{"compound": "R-3m CuRhO2(11-20) on Cmce Ba2PdF6(111)", "method": "ML-r2SCAN+rVV10 with HSE06 band edges", "hole barrier from the film into the substrate [eV]": 1.6}
{"compound": "IrCrTeO6", "space_group": "Cc", "method": "ML-r2SCAN", "electron effective mass m* [m_0]": 2.5}
{"compound": "TaCuGe (001)", "space_group": "Pnma", "method": "ML-r2SCAN", "work function [eV]": 4.6}
{"compound": "Pb (111) on LaOCl (001)", "method": "ML-r2SCAN+rVV10", "remark": "this method failed a lab check", "interfacial cleavage energy [J m-2]": 0.3}
{"compound": "La5O2PSe4", "space_group": "C2/m", "system": "Se_P defect, in the growth regime where the defect forms most readily", "method": "ML-r2SCAN with HSE06 band edges", "remark": "further charges may be stable", "formation energy for E_F in the middle of the band gap [eV]": -0.5}
{"compound": "interface of InSb with In0.8125Ga0.1875As0.8125Sb0.1875 on Al0.25Ga0.75Sb(110)", "method": "ML-HSE06 + spin-orbit coupling", "remark": "this method failed a lab check", "hole barrier from the first layer into the second layer [eV]": 0.8}
{"compound": "magnesium zirconate", "space_group": "Pnma", "system": "Zr_i defect", "method": "ML-r2SCAN with HSE06 band edges", "remark": "further charges may be stable", "trap level E_t − E_v (0/+1) [eV]": 5.1}
{"compound": "a-Sn0.65W0.24In0.11O2.185", "method": "ML-r2SCAN+rVV10", "remark": "a learned potential made the glass", "ΔE_f [eV per atom]": -1.9}
{"compound": "LiBa4Ca3", "space_group": "Pmmm", "system": "(011) surface", "method": "ML-r2SCAN", "E_surf [J m-2]": 0.4}
{"compound": "Hg2O", "space_group": "Cm", "system": "(010) surface", "method": "ML-PBEsol", "work function [eV]": 4.7}
{"compound": "Ba3Lu4Mn2AgPd4", "space_group": "P63/mmc", "method": "ML-r2SCAN", "free-carrier plasma frequency [eV]": 2.1}
{"compound": "MnSi/ZnSe (001) metal-semiconductor junction", "method": "ML-r2SCAN with HSE06 band edges", "remark": "this method failed a lab check", "n-type Schottky barrier [eV]": 1.2}